Surrogate-model predictions for materials that may not exist.

We ran ML-r²SCAN on tetragonal VAg$_{9}$Ga$_{2}$ in P4/mmm and found that its plasma frequency is 4.1 eV. We ran ML-HSE06 on monoclinic KNa$_{5}$(PO$_{4}$)$_{2}$ in P2$_{1}$ and found that its predicted band gap is 5.9 eV. When a (011)-oriented orthorhombic dimagnesium silicate surface in Pnma (from the bulk band edges) is calculated with ML-r²SCAN, the ionization potential is 5.8 eV. When the point defect $\mathrm{v_{Y}}$ in monoclinic Ca$_{3}$Y$_{2}$Sb$_{4}$ in P2$_{1}$ (in the growth that favours it most) is calculated with ML-r2SCAN+rVV10 with HSE06 band edges (remark: further charges may be stable), the formation energy with Fermi level in mid gap is 1.6 eV. When amorphous Hf47Al31Y22 oxynitride with 41% N is calculated with ML-r2SCAN+rVV10 (remark: a learned potential made the glass), the density is 7.1 g/cm³. When FeZr31N32 in Pm-3m is calculated with ML-r²SCAN, the formation energy is -1.9 eV/atom. When monoclinic BaSc$_{2}$WO$_{7}$ in P2$_{1}$/c is calculated with ML-r²SCAN (remark: without LO-TO splitting), the highest zone-center phonon is 866 cm-1. We ran ML-r2SCAN+rVV10 on CuSe$_{2}$(010) (Pnnm)/LaCuOS(102) (P4/nmm) (remark: this method failed a lab check) and found that its work of separation is 0.7 J/m². When monoclinic NiSeO$_{2}$ in Pm is calculated with ML-r2SCAN+U, the formation energy is -0.8 eV/atom. When a (100)-oriented tetragonal lanthanum(III) phosphate surface in P4/nbm is calculated with ML-r²SCAN, the ionization potential is 7.2 eV. We ran ML-r²SCAN on an isolated Tm impurity in hexagonal hafnium metal in P6/mmm and found that its heat of solution from its element is 0.4 eV. When ML PtS$_{2}$ in contact with Nb$_{2}$CS$_{2}$ is calculated with ML-r2SCAN+rVV10 with HSE06 band edges (remark: this method failed a lab check), the electron barrier is 1.4 eV.